## a-Al$_{0.7}$Si$_{0.3}$O$_{1.2}$N$_{0.3}$ on a SiGe substrate
ML-r2SCAN with hybrid band edges results
remark: a learned potential made the glass; this method failed a lab check
conduction band discontinuity ΔE$_{c}$ (positive if higher in Al$_{0.7}$Si$_{0.3}$O$_{1.2}$N$_{0.3}$): 2.21 eV

## a-Nb$_{0.7}$Si$_{0.3}$O$_{2.35}$ on a GaN substrate
ML-r2SCAN with hybrid band edges results
remark: a learned potential made the glass; this method failed a lab check
conduction band discontinuity ΔE$_{c}$ (positive if higher in Nb$_{0.7}$Si$_{0.3}$O$_{2.35}$): 1.02 eV

## a-Mg$_{0.6}$Hf$_{0.4}$O$_{1.4}$ on a 4H-SiC substrate
ML-r2SCAN with hybrid band edges results
remark: a learned potential made the glass; this method failed a lab check
conduction band discontinuity ΔE$_{c}$ (positive if higher in Mg$_{0.6}$Hf$_{0.4}$O$_{1.4}$): 0.53 eV

## a-ScO$_{1.29}$N$_{0.14}$ on a 1L MoS$_{2}$ substrate
ML-r2SCAN with hybrid band edges results
remark: a learned potential made the glass; this method failed a lab check
conduction band discontinuity ΔE$_{c}$ (positive if higher in Sc$_{1}$O$_{1.29}$N$_{0.14}$): 2.66 eV

## a-La$_{0.8}$Ti$_{0.2}$O$_{1.6}$ on a GaSb substrate
ML-r2SCAN with hybrid band edges results
remark: a learned potential made the glass; this method failed a lab check
conduction band discontinuity ΔE$_{c}$ (positive if higher in La$_{0.8}$Ti$_{0.2}$O$_{1.6}$): 2.35 eV

## a-Zr$_{2}$Si$_{2}$O$_{7}$ on a 1L MoTe$_{2}$ substrate
ML-r2SCAN with hybrid band edges results
remark: a learned potential made the glass; this method failed a lab check
conduction band discontinuity ΔE$_{c}$ (positive if higher in Zr$_{2}$Si$_{2}$O$_{7}$): 1.58 eV

## a-Sm$_{0.9}$Ta$_{0.1}$O$_{1.6}$ on a Si substrate
ML-r2SCAN with hybrid band edges results
remark: a learned potential made the glass; this method failed a lab check; 4f levels left out
conduction band discontinuity ΔE$_{c}$ (positive if higher in Sm$_{0.9}$Ta$_{0.1}$O$_{1.6}$): 1.61 eV

## a-Ga$_{0.5}$Zr$_{0.5}$O$_{1.5}$N$_{0.17}$ on an InAs substrate
ML-r2SCAN with hybrid band edges results
remark: a learned potential made the glass; this method failed a lab check
conduction band discontinuity ΔE$_{c}$ (positive if higher in Ga$_{0.5}$Zr$_{0.5}$O$_{1.5}$N$_{0.17}$): 2.57 eV

## a-Ti$_{0.6}$Sr$_{0.4}$O$_{2.1}$ on a Ge$_{7}$Sn substrate
ML-r2SCAN with hybrid band edges results
remark: a learned potential made the glass; this method failed a lab check
conduction band discontinuity ΔE$_{c}$ (positive if higher in Ti$_{0.6}$Sr$_{0.4}$O$_{2.1}$): 2.26 eV

## a-TiO$_{0.44}$N$_{1.04}$ on a GaN substrate
ML-r2SCAN with hybrid band edges results
remark: a learned potential made the glass; this method failed a lab check
conduction band discontinuity ΔE$_{c}$ (positive if higher in Ti$_{1}$O$_{0.44}$N$_{1.04}$): -0.07 eV

## a-B$_{2}$O$_{3}$ on a 1L MoTe$_{2}$ substrate
ML-r2SCAN with hybrid band edges results
remark: a learned potential made the glass; this method failed a lab check
conduction band discontinuity ΔE$_{c}$ (positive if higher in B$_{2}$O$_{3}$): 3.06 eV

## amorphous Dy0.7Ca0.3O1.35 on monolayer MoTe2
ML-r2SCAN with hybrid band edges results
remark: a learned potential made the glass; this method failed a lab check; 4f levels left out
conduction band discontinuity ΔE$_{c}$ (positive if higher in Dy$_{0.7}$Ca$_{0.3}$O$_{1.35}$): 2.75 eV

## a-Al$_{0.9}$Er$_{0.1}$O$_{1.5}$ on a SiGe substrate
ML-r2SCAN with hybrid band edges results
remark: a learned potential made the glass; this method failed a lab check; 4f levels left out
conduction band discontinuity ΔE$_{c}$ (positive if higher in Al$_{0.9}$Er$_{0.1}$O$_{1.5}$): 2.12 eV

## a-Hf$_{0.9}$Zr$_{0.1}$O$_{2}$ on a 1L MoSe$_{2}$ substrate
ML-r2SCAN with hybrid band edges results
remark: a learned potential made the glass; this method failed a lab check
conduction band discontinuity ΔE$_{c}$ (positive if higher in Hf$_{0.9}$Zr$_{0.1}$O$_{2}$): 1.85 eV

## amorphous Zr0.8Ga0.2O1.9 on GaAs
ML-r2SCAN with hybrid band edges results
remark: a learned potential made the glass; this method failed a lab check
conduction band discontinuity ΔE$_{c}$ (positive if higher in Zr$_{0.8}$Ga$_{0.2}$O$_{1.9}$): 1.52 eV

## a-Tb$_{0.9}$Lu$_{0.1}$O$_{1.5}$ on a GaN substrate
ML-r2SCAN with hybrid band edges results
remark: a learned potential made the glass; this method failed a lab check; 4f levels left out
conduction band discontinuity ΔE$_{c}$ (positive if higher in Tb$_{0.9}$Lu$_{0.1}$O$_{1.5}$): 1.23 eV

## a-Zr$_{0.9}$Ge$_{0.1}$O$_{2}$ on a GaN substrate
ML-r2SCAN with hybrid band edges results
remark: a learned potential made the glass; this method failed a lab check
conduction band discontinuity ΔE$_{c}$ (positive if higher in Zr$_{0.9}$Ge$_{0.1}$O$_{2}$): 1.42 eV

## a-Hf$_{0.5}$Si$_{0.5}$O$_{1.45}$N$_{0.36}$ on an InGaAs$_{2}$ substrate
ML-r2SCAN with hybrid band edges results
remark: a learned potential made the glass; this method failed a lab check
conduction band discontinuity ΔE$_{c}$ (positive if higher in Hf$_{0.5}$Si$_{0.5}$O$_{1.45}$N$_{0.36}$): 3.17 eV

## a-Si$_{0.9}$Ba$_{0.1}$O$_{1.9}$ on an InAs substrate
ML-r2SCAN with hybrid band edges results
remark: a learned potential made the glass; this method failed a lab check
conduction band discontinuity ΔE$_{c}$ (positive if higher in Si$_{0.9}$Ba$_{0.1}$O$_{1.9}$): 4.66 eV

## a-Be$_{0.9}$Si$_{0.1}$O$_{1.1}$ on a GaN substrate
ML-r2SCAN with hybrid band edges results
remark: a learned potential made the glass; this method failed a lab check
conduction band discontinuity ΔE$_{c}$ (positive if higher in Be$_{0.9}$Si$_{0.1}$O$_{1.1}$): 3.31 eV

## a-BeSiO$_{3}$ on a Si substrate
ML-r2SCAN with hybrid band edges results
remark: a learned potential made the glass; this method failed a lab check
conduction band discontinuity ΔE$_{c}$ (positive if higher in BeSiO$_{3}$): 2.76 eV

## a-PrO$_{1.09}$N$_{0.27}$ on a 1L WS$_{2}$ substrate
ML-r2SCAN with hybrid band edges results
remark: a learned potential made the glass; this method failed a lab check; 4f levels left out
conduction band discontinuity ΔE$_{c}$ (positive if higher in Pr$_{1}$O$_{1.09}$N$_{0.27}$): 2.32 eV

## a-Ga$_{2}$Mg$_{2}$O$_{5}$ on a Ge substrate
ML-r2SCAN with hybrid band edges results
remark: a learned potential made the glass; this method failed a lab check
conduction band discontinuity ΔE$_{c}$ (positive if higher in Ga$_{2}$Mg$_{2}$O$_{5}$): 1.22 eV

## a-Ge$_{0.6}$Al$_{0.4}$O$_{1.1}$N$_{0.47}$ on a GaN substrate
ML-r2SCAN with hybrid band edges results
remark: a learned potential made the glass; this method failed a lab check
conduction band discontinuity ΔE$_{c}$ (positive if higher in Ge$_{0.6}$Al$_{0.4}$O$_{1.1}$N$_{0.47}$): 1.24 eV

## a-In$_{0.8}$Si$_{0.2}$O$_{0.64}$N$_{0.64}$ on a GaN substrate
ML-r2SCAN with hybrid band edges results
remark: a learned potential made the glass; this method failed a lab check
conduction band discontinuity ΔE$_{c}$ (positive if higher in In$_{0.8}$Si$_{0.2}$O$_{0.64}$N$_{0.64}$): -1.06 eV

## a-Dy$_{0.6}$In$_{0.4}$O$_{1.5}$ on a Si substrate
ML-r2SCAN with hybrid band edges results
remark: a learned potential made the glass; this method failed a lab check; 4f levels left out
conduction band discontinuity ΔE$_{c}$ (positive if higher in Dy$_{0.6}$In$_{0.4}$O$_{1.5}$): 0.14 eV

## a-Dy$_{0.8}$Si$_{0.2}$O$_{1.6}$ on an AlGaAs$_{2}$ substrate
ML-r2SCAN with hybrid band edges results
remark: a learned potential made the glass; this method failed a lab check; 4f levels left out
conduction band discontinuity ΔE$_{c}$ (positive if higher in Dy$_{0.8}$Si$_{0.2}$O$_{1.6}$): 1.45 eV

## a-Sc$_{0.7}$Zn$_{0.3}$N$_{1.7}$ on a 1L WS$_{2}$ substrate
ML-r2SCAN with hybrid band edges results
remark: a learned potential made the glass; this method failed a lab check
conduction band discontinuity ΔE$_{c}$ (positive if higher in Sc$_{0.7}$Zn$_{0.3}$N$_{1.7}$): 1.04 eV

## amorphous Si0.8Sc0.2O1.9 on InAs
ML-r2SCAN with hybrid band edges results
remark: a learned potential made the glass; this method failed a lab check
conduction band discontinuity ΔE$_{c}$ (positive if higher in Si$_{0.8}$Sc$_{0.2}$O$_{1.9}$): 4.89 eV

## a-Sn$_{0.6}$Hf$_{0.4}$O$_{2}$ on a GaN substrate
ML-r2SCAN with hybrid band edges results
remark: a learned potential made the glass; this method failed a lab check
conduction band discontinuity ΔE$_{c}$ (positive if higher in Sn$_{0.6}$Hf$_{0.4}$O$_{2}$): -0.27 eV

## a-P$_{2}$O$_{5}$ on a SiGe$_{3}$ substrate
ML-r2SCAN with hybrid band edges results
remark: a learned potential made the glass; this method failed a lab check
conduction band discontinuity ΔE$_{c}$ (positive if higher in P$_{2}$O$_{5}$): 4.21 eV

## a-YLaO$_{3}$ on a GaN substrate
ML-r2SCAN with hybrid band edges results
remark: a learned potential made the glass; this method failed a lab check
conduction band discontinuity ΔE$_{c}$ (positive if higher in YLaO$_{3}$): 1.59 eV